Surrogate-model predictions

Q: What does ML-estimated r2SCAN+rVV10 give for monoclinic SrBi2O4(100) on a cubic carbon(110) substrate?
A: The work of separation is 0.62 J/m².

Q: What does ML-estimated r2SCAN+rVV10 give for cubic sodium fluoride (100) on a rhombohedral SmSI(0001) substrate?
A: The work of separation is 0.19 J/m².

Task: estimate the ML-estimated r2SCAN+rVV10 result for tetragonal niobium phosphide (101) on a tetragonal tin(101) substrate.
Answer: work of separation 1.96 J/m²

Task: estimate the ML-estimated r2SCAN+rVV10 result for orthorhombic palladium monogermanide (101) on a β′-NbRu(110) substrate.
Answer: work of separation 3.77 J/m²

Task: estimate the ML-estimated r2SCAN+rVV10 result for trigonal germanium dioxide (01-11) on a hexagonal aluminum nitride (10-10) substrate.
Answer: work of separation 1.71 J/m²

Task: estimate the ML-estimated r2SCAN+rVV10 result for hexagonal manganese antimonide (10-11) on a trigonal lanthanum oxysulfide (0001) substrate (remark: this method failed a lab check: work of separation).
Answer: work of separation 1.05 J/m²

Q: What does ML-estimated r2SCAN+rVV10 give for cubic ytterbium(100) on a cubic TiIr3(100) substrate?
A: The work of separation is 3.29 J/m².

Q: What does ML-estimated r2SCAN+rVV10 give for C49 zirconium disilicide (001) on a fcc copper(100) substrate?
A: The work of separation is 2.89 J/m².

Q: What does ML-estimated r2SCAN+rVV10 give for cubic dysprosium dihydride (110) on a hexagonal samarium(0001) substrate?
A: The work of separation is 1.69 J/m².

Task: estimate the ML-estimated r2SCAN+rVV10 result for tetragonal Ti5Si4(001) on a hexagonal holmium(10-11) substrate.
Answer: work of separation 3.04 J/m²

Q: What does ML-estimated r2SCAN+rVV10 give for fcc cobalt(100) on a fcc palladium(100) substrate?
A: The work of separation is 3.94 J/m².

Task: estimate the ML-estimated r2SCAN+rVV10 result for hexagonal hafnium(0001) on a cubic ZrRu(110) substrate.
Answer: work of separation 4.05 J/m²

Q: What does ML-estimated r2SCAN+rVV10 give for β-W(100) on a CrB-type tantalum monoboride (010) substrate?
A: The work of separation is 6.54 J/m².

Task: estimate the ML-estimated r2SCAN+rVV10 result for Cmcm ScGe(010) on P4/nmm AgLaOS(001) (remark: this method failed a lab check: work of separation).
Answer: work of separation 1.59 J/m²

Task: estimate the ML-estimated r2SCAN+rVV10 result for Fm-3m NdSe(100) on P6/mmm YGa2(11-20).
Answer: work of separation 1.42 J/m²

Task: estimate the ML-estimated r2SCAN+rVV10 result for Im-3m V(110) on Fm-3m Rb2PbCl6(110) (remark: this method failed a lab check: work of separation).
Answer: work of separation 2.74 J/m²

Q: What does ML-estimated r2SCAN+rVV10 give for cubic scandium trialuminide (100) on a hexagonal strontium(10-11) substrate?
A: The work of separation is 1.63 J/m².

Q: What does ML-estimated r2SCAN+rVV10 give for hexagonal vanadium diboride (10-12) on a trigonal discandium carbide (0001) substrate?
A: The work of separation is 3.49 J/m².

Task: estimate the ML-estimated r2SCAN+rVV10 result for I4/mcm Mo2B(101) on I41/amd Sn(101).
Answer: work of separation 2.97 J/m²

Task: estimate the ML-estimated r2SCAN+rVV10 result for hexagonal LaZn5(0001) on a rhombohedral boron subarsenide (0001) substrate (remark: this method failed a lab check: work of separation).
Answer: work of separation 2.76 J/m²

Q: What does ML-estimated r2SCAN+rVV10 give for orthorhombic antimony selenide (100) on a trigonal praseodymium oxysulfide (01-11) substrate?
A: The work of separation is 0.35 J/m².

Task: estimate the ML-estimated r2SCAN+rVV10 result for tetragonal niobium phosphide (001) on a rock-salt terbium monotelluride (100) substrate.
Answer: work of separation 2.09 J/m²

Q: What does ML-estimated r2SCAN+rVV10 give for cubic titanium carbide (100) on a NaCl-type ThGe(100) substrate?
A: The work of separation is 2.36 J/m².

Q: What does ML-estimated r2SCAN+rVV10 give for hexagonal magnesium telluride (11-20) on a tetragonal strontium orthotitanate (001) substrate?
A: The work of separation is 0.73 J/m².

Task: estimate the ML-estimated r2SCAN+rVV10 result for orthorhombic Nb5B6(010) on a trigonal IrGe4(10-11) substrate.
Answer: work of separation 3.63 J/m²

Q: What does ML-estimated r2SCAN+rVV10 give for cerium(111) deposited on tantalum pentoxide (110) (B-type pentoxide type) (remark: this method failed a lab check: a work of adhesion's change between two substrates)?
A: The work of separation is 2.37 J/m².

Q: What does ML-estimated r2SCAN+rVV10 give for orthorhombic Ca3SiO(100) on a rutile cobalt(II) fluoride (100) substrate?
A: The work of separation is 1.99 J/m².

Q: What does ML-estimated r2SCAN+rVV10 give for hcp osmium(0001) on a layered antiperovskite Na4OI2(001) substrate (remark: this method failed a lab check: work of separation)?
A: The work of separation is 0.53 J/m².

Task: estimate the ML-estimated r2SCAN+rVV10 result for tetragonal ditantalum silicide (101) on a tetragonal copper aluminum disulfide (101) substrate (remark: this method failed a lab check: work of separation).
Answer: work of separation 2.04 J/m²

Task: estimate the ML-estimated r2SCAN+rVV10 result for hexagonal molybdenum diselenide (0001) on an orthorhombic sodium pentasulfide (110) substrate.
Answer: work of separation 0.2 J/m²

Q: What does ML-estimated r2SCAN+rVV10 give for orthorhombic copper germanide (100) on a rhombohedral thallium bismuth telluride (0001) substrate (remark: this method failed a lab check: work of separation)?
A: The work of separation is 0.66 J/m².

Q: What does ML-estimated r2SCAN+rVV10 give for α-MoGe2(100) on a hexagonal chromium antimonide (0001) substrate?
A: The work of separation is 2.68 J/m².